| compound | space group | case | theory | remark | result |
|---|---|---|---|---|---|
| tetragonal CdGeAs₂ | I-42d, tetragonal | point defect Mg_Cd | ML-DD-RSH-CAM | further charges may be stable | transition level above valence band (0/-1) 1.12 eV |
| Ca2MgS3 | Pnma | Mg migration by the vacancy mechanism, charge: 2, path: the easiest | ML-r²SCAN on a learned potential's paths | - | migration barrier 1.69 eV |
| orthorhombic ThCeO₄ | P2₁2₁2, orthorhombic | evaluated at temperature T = 300 K | ML-r2SCAN meta-GGA | - | isotopically pure lattice thermal conductivity 5.2 W/(m K) |
| cubic SrSn₄Te₅ | P2₁3, cubic | - | ML-r²SCAN+rVV10 | - | predicted band gap 0.98 eV |
| monoclinic BaAsSe₃ | P2₁/c, monoclinic | point defect Cl_Se | ML-DD-RSH-CAM | further charges may be stable | transition level above valence band (+1/0) 1.36 eV |
| 2L 1T′-WTe₂ | - | - | ML-r²SCAN+rVV10 | this method failed a lab check | work of separation 0.341 J/m² |
| ZrZn2 on CdSe(0001) | - | - | ML-r²SCAN with HSE06 band edges | this method failed a lab check | electron barrier -0.50 eV |
| orthorhombic Zr₄AgGe₈Sb₈Ir | Pmma, orthorhombic | - | ML-r2SCAN meta-GGA | - | shear modulus 62 GPa |
| orthorhombic VCo₃Zn₂ | Cmmm, orthorhombic | - | ML-r2SCAN meta-GGA | - | bulk modulus 166 GPa |
| In0.3125Al0.6875As0.0625P0.9375/In0.1875Al0.75Ga0.0625As0.625Sb0.375 on AlAs0.75P0.25(001) | - | - | ML-HSE06 + spin-orbit coupling | this method failed a lab check | hole barrier from the first layer into the second -1.15 eV |
| tetragonal LaFe₄B₂ | P4₂/mnm, tetragonal | - | ML-r2SCAN meta-GGA | - | plasma frequency 2.99 eV |
| F-terminated diamond(111)/ScNi₂Ga interface | - | - | ML-r2SCAN meta-GGA | - | interface energy -4.88 J/m² |